Surrogate-model predictions.

At the ML-r2SCAN and r2SCAN+rVV10 level, SnSbGaSe4 (P21) shows a static dielectric constant κ of 28.
According to ML-r2SCAN and r2SCAN+rVV10, BaGa2Te2S2 (Cccm) has a static dielectric constant κ of 10.
At the ML-r²SCAN level, SrHf(BO3)2 (R-3) shows a static dielectric constant κ of 11.
According to ML-r2SCAN+U and HSE06, CuGeVO4 (Cmcm) has a static dielectric constant κ of 14.
According to ML-r2SCAN+U and PBEsol+U, AcHS (P63/mmc) has a static dielectric constant κ of 16.
According to ML-r2SCAN and r2SCAN+rVV10, PN2F5 (Immm) has a static dielectric constant κ of 3.6.
According to ML-r²SCAN, Cu2ZnGeW2S2 (P-1) has a static dielectric constant κ of 22.
According to ML-r²SCAN, Ba2SrPd2S7 (P21) has a static dielectric constant κ of 15.
At the ML-r²SCAN level, MgGaAl2ZrN5 (R3m) shows a static dielectric constant κ of 14.
According to ML-PBEsol+U, AgFeF4 (P21/c) has a static dielectric constant κ of 9.
At the ML-r2SCAN and r2SCAN+rVV10 level, B2Se3 (P21/c) shows a static dielectric constant κ of 5.8.
At the ML-r²SCAN level, ordered Cs0.5Na0.5NH2 (P6222) shows a static dielectric constant κ of 9.
At the ML-r²SCAN level, Ba5Be5As3P2O20F5 (P21/c) shows a static dielectric constant κ of 9.
According to ML-r2SCAN+U and HSE06, Gd2Al2Cr2O9 (Pc) has a static dielectric constant κ of 15.
At the ML-r2SCAN and r2SCAN+rVV10 level, KPdPaSe3 (Cmcm) shows a static dielectric constant κ of 17.
At the ML-r2SCANh level, Mg7Zn14Ge5S27 (Cm) shows a static dielectric constant κ of 10.
At the ML-r²SCAN level, Li2SrNpF8 (C2) shows a static dielectric constant κ of 8.
At the ML-r2SCAN+U+rVV10 and HSE06 level, SrSn2F6 (P-1) shows a static dielectric constant κ of 12.
At the ML-r2SCAN+U, with HSE06's ε∞ level, LiFeP2O7 (P21/m) shows a static dielectric constant κ of 8.
At the ML-r2SCAN and HSE06 level, Sm3TeO7 (P21) shows a static dielectric constant κ of 19.
According to ML-r²SCAN, Ba2SiIr2F16 (R3m) has a static dielectric constant κ of 7.
At the ML-PBEsol+U level, Y3MgVCuO9 (R-3) shows a static dielectric constant κ of 33.
At the ML-r²SCAN level, DySeF (P21/m) shows a static dielectric constant κ of 14.
At the ML-r2SCAN and HSE06 level, BaMnAsF (P4/nmm) shows a static dielectric constant κ of 13.
According to ML-r2SCAN and r2SCAN+rVV10, Ca2TeS (R-3m) has a static dielectric constant κ of 12.
At the ML-r²SCAN level, Mg2SiO4 (Imma) shows a static dielectric constant κ of 8.
At the ML-r2SCAN+rVV10 level, AlVAg5GeS8 (P-1) shows a static dielectric constant κ of 10.
According to ML-r2SCAN+U and HSE06, Mg15V6P4O40 (C2/c) has a static dielectric constant κ of 9.
At the ML-HSE06 level, Mn2ScWO6 (P1) shows a static dielectric constant κ of 25.
According to ML-r²SCAN, Cs2Te2 (Pbam) has a static dielectric constant κ of 9.
According to ML-r²SCAN, CaCN2 (R-3m) has a static dielectric constant κ of 8.
At the ML-r²SCAN level, ordered BeSn0.5Ge0.5N2 (I-4) shows a static dielectric constant κ of 10.